Estimates for ideal, clean interfaces

| crystal | theory | remark | work of separation [J/m²] |
|---|---|---|---|
| cubic LaRh₂(110) on a monoclinic Pt₃Si(10-1) substrate | ML-estimated r²SCAN+rVV10 | - | 4.1 |
| film of Ti(0001) on fluorite-type SrF₂(110) | ML-estimated r²SCAN+rVV10 | this method failed a lab check: a work of adhesion's change between two substrates | 0.9 |
| trigonal Te(10-10) on an orthorhombic CuSbS₂(100) substrate | ML-estimated r²SCAN+rVV10 | - | 0.3 |
| cubic SrHg(111) on a cubic ScPt(111) substrate | ML-estimated r²SCAN+rVV10 | - | 2 |
| P63/mmc Co(0001) on I-42d SiO2(110) | ML-estimated r²SCAN+rVV10 | this method failed a lab check: work of separation | 1.8 |
| Pnnm NiSb2(010) on Cmcm TiSi2(021) | ML-estimated r²SCAN+rVV10 | - | 1.6 |
| B2 TiTc(110) on a hexagonal TiSe(10-10) substrate | ML-estimated r²SCAN+rVV10 | - | 2.7 |
| monoclinic Ni₃Sn₄(20-1) on an orthorhombic HfTe₅(010) substrate | ML-estimated r²SCAN+rVV10 | - | 0.7 |